Estimated by a model fitted to DFT

| compound | space group | system | functional | result |
|---|---|---|---|---|
| wurtzite gallium(III) nitride | P63mc, no. 186 | aluminum atom occupying a gallium lattice site neighboring an interstitial vanadium atom | estimated HSE06 | pair binding energy for (Al_Ga-vanadium_i)^2+ from Al_Ga^0 + vanadium_i^2+ (> 0 is attractive) 0.02 eV |
| wurtzite aluminium nitride | - | lithium–tungsten defect pair (Li_Al–W_Al) | ML-predicted HSE06 | pair binding energy for Fermi level in the middle of the gap (> 0 is attractive) 1.95 eV |
| hexagonal lanthanum(III) oxide | - | vacancy–iron defect pair (V_La–Fe_i) | ML-predicted HSE06 | pair binding energy for (V_La-Fe_i)^2- from V_La^3- + Fe_i^+ (> 0 is attractive) 1.57 eV |
| zinc blende gallium(III) arsenide | F-43m, no. 216 | copper–lithium defect pair (Cu_Ga–Li_Ga) | ML-HSE06 | pair binding energy for (Cu_Ga-Li_Ga)^- from Cu_Ga^0 + Li_Ga^- (> 0 is attractive) 0.33 eV |
| monoclinic zirconium oxide | - | lutetium–vacancy defect pair (Lu_Zr–V_Zr) | ML-estimated HSE06 | pair binding energy for (Lu_Zr-V_Zr)^5- from Lu_Zr^- + V_Zr^4- (> 0 is attractive) -0.55 eV |
| hexagonal boron nitride | - | calcium–vacancy defect pair (Ca_B–V_N) | surrogate HSE06 | pair binding energy for (Ca_B-V_N)^- from Ca_B^- + V_N^0 (> 0 is attractive) 3.84 eV |
| elemental silicon-I | - | bismuth–iron defect pair (Bi_Si–Fe_i) | ML-predicted HSE06 | pair binding energy for Fermi level in the middle of the gap (> 0 is attractive) -0.13 eV |
| cubic diamond (carbon) | - | aluminum–copper defect pair (Al_C–Cu_i) | ML-HSE06 | pair binding energy for Fermi level at the valence band maximum (> 0 is attractive) 1.13 eV |
| cubic boron monoarsenide | - | cadmium–lithium defect pair (Cd_B–Li_B) | estimated HSE06 | pair binding energy for neutral pair from neutral constituents (> 0 is attractive) 0.72 eV |
| zinc blende ZnSe | - | tin–vacancy defect pair (Sn_Zn–V_Se) | surrogate HSE06 | pair binding energy for neutral pair from neutral constituents (> 0 is attractive) 1.55 eV |
| wurtzite zinc(II) oxide | - | silicon–chromium defect pair (Si_Zn–Cr_i) | ML-HSE06 | pair binding energy for (Si_Zn-Cr_i)^4+ from Si_Zn^2+ + Cr_i^2+ (> 0 is attractive) -1.7 eV |
| MgO | Fm-3m | O on Mg's site next to Ti on Mg's site | surrogate HSE06 | pair binding energy for (O_Mg-Ti_Mg)^3+ from O_Mg^+ + Ti_Mg^2+ (> 0 is attractive) -0.07 eV |
| HfO2 | Pca21 | Ta on Hf's site next to Ti on Hf's site | ML-HSE06 | pair binding energy for (Ta_Hf-Ti_Hf)^4- from Ta_Hf^2- + Ti_Hf^2- (> 0 is attractive) -0.21 eV |
| diamond-cubic germanium | - | boron–chlorine defect pair (B_Ge–Cl_i) | ML-HSE06 | pair binding energy for (B_Ge-Cl_i)^0 from B_Ge^- + Cl_i^+ (> 0 is attractive) 0.67 eV |
| zinc blende ZnS | - | silicon–chromium defect pair (Si_Zn–Cr_i) | ML-predicted HSE06 | pair binding energy for neutral pair from neutral constituents (> 0 is attractive) 1.05 eV |
| β-trisilicon tetranitride | - | arsenic atom occupying a silicon lattice site neighboring an interstitial vanadium atom | estimated HSE06 | pair binding energy for (As_Si-vanadium_i)^+ from As_Si^+ + vanadium_i^0 (> 0 is attractive) 1.53 eV |